Estimates from a network trained on simulations for possibly hypothetical materials.

## Cu$_3$Au (111)/anti-rutile-structured Ti$_2$N (101) interface
ML-r2SCAN+rVV10 results
remark: this method failed a lab check
interfacial work of separation: 2.83 J/m²

## TiAl (101)/sinoite-structured Si$_2$N$_2$O (010) interface
ML-r2SCAN+rVV10 results
remark: this method failed a lab check
interfacial work of separation: 2.62 J/m²

## Bi(0001) on ZnF2(100) (rutile structure)
ML-r2SCAN+rVV10 results
remark: this method failed a lab check
interfacial work of separation: 0.24 J/m²

## Co (0001)/X2 oxyorthosilicate-structured Y$_2$SiO$_5$ (001) interface
ML-r2SCAN+rVV10 results
remark: this method failed a lab check
interfacial work of separation: 1.12 J/m²

## K (110)/B-type pentoxide-structured Nb$_2$O$_5$ (111) interface
ML-r2SCAN+rVV10 results
remark: this method failed a lab check
interfacial work of separation: 1.09 J/m²

## Ca(001) on Sn-ended Zr2SnC(0001) (211 MAX structure)
ML-r2SCAN+rVV10 results
remark: this method failed a lab check
interfacial work of separation: 1.94 J/m²

## Pt (111)/FeB-structured HfSi (210) interface
ML-r2SCAN+rVV10 results
remark: this method failed a lab check
interfacial work of separation: 4.66 J/m²

## Pt$_3$Sn (111)/ZrO$_2$ (001) (tetragonal zirconia type) interface
ML-r2SCAN+rVV10 results
remark: this method failed a lab check
interfacial work of separation: 0.89 J/m²

## In(101) on TiO2-ended BaTiO3(001) (cubic perovskite structure)
ML-r2SCAN+rVV10 results
remark: this method failed a lab check
interfacial work of separation: 0.84 J/m²

## Ir (001)/N-terminated ε-Fe2N-structured Ta$_2$N ($\bar{1}$2$\bar{1}$1) interface
ML-r2SCAN+rVV10 results
remark: this method failed a lab check
interfacial work of separation: 4.91 J/m²

## Re (0001)/rutile-structured SnO$_2$ (110) interface
ML-r2SCAN+rVV10 results
remark: this method failed a lab check
interfacial work of separation: 2.01 J/m²

## Pt$_3$Sn (111)/Al-terminated γ-LiAlO2-structured LiAlO$_2$ (101) interface
ML-r2SCAN+rVV10 results
remark: this method failed a lab check
interfacial work of separation: 1.50 J/m²

## Ta (110)/Zr-terminated aluminium diboride-structured ZrB$_2$ (0001) interface
ML-r2SCAN+rVV10 results
remark: this method failed a lab check
interfacial work of separation: 4.55 J/m²

## Ag(111) on CoSi2(111) (fluorite structure)
ML-r2SCAN+rVV10 results
remark: this method failed a lab check
interfacial work of separation: 2.40 J/m²

## Cr (110)/Si$_3$N$_4$ (10$\bar{1}$0) (α-silicon nitride type) interface
ML-r2SCAN+rVV10 results
remark: this method failed a lab check
interfacial work of separation: 3.23 J/m²

## Sb (0001)/berlinite-structured GaPO$_4$ (01$\bar{1}$2) interface
ML-r2SCAN+rVV10 results
remark: this method failed a lab check
interfacial work of separation: 0.29 J/m²